crystal	theory	interfacial energy per unit area (γ_int) [J/m²]
V2Ga5 on F-terminated diamond(111)	ML-r²SCAN	-4.12
AuGa2/N-terminated diamond(110)	ML-r²SCAN	4.98
LaIr5/InAs(110)	ML-r²SCAN	-0.42
Ta3Au/ZnO(000-1)	ML-r²SCAN	-1.61
Fe5Si3 on CdZnTe2(001)	ML-r²SCAN	1.93
YGa6/AlGaN2(000-1)	ML-r²SCAN	1.10
VCoSi/diamond(111)	ML-r²SCAN	3.86
YAs/ZnS(110)	ML-r²SCAN	-0.39
ScRu/AlSb(110)	ML-r²SCAN	-0.32
Cr3Ge/Ge(110)	ML-r²SCAN	1.71
W2B on SiGe(110)	ML-r²SCAN	1.70
ScRu on ZnO(0001)	ML-r²SCAN	-2.92
Sn/InAlAs2(001)	ML-r²SCAN	0.37
Zr2Cu/CdTe(110)	ML-r²SCAN	0.02
V3Ge/Si(100), with Cl segregation	ML-r²SCAN	0.77
Fe/BP(001)	ML-r²SCAN	3.62
HfB2/H-terminated diamond(111)	ML-r²SCAN	2.05
MgSi on ZnS(001)	ML-r²SCAN	-0.51
ZrSi/AlGaN2(0001)	ML-r²SCAN	0.87
Rh2Sb on AlGaN2(10-10)	ML-r²SCAN	1.93
Mg/3C-SiC(100)	ML-r²SCAN	1.66
LaCu2 on Si(111), with segregated Ge	ML-r²SCAN	-0.62
Ni3Sn4/AlGaN2(0001)	ML-r²SCAN	1.58
Sc3Si5/BP(110)	ML-r²SCAN	0.90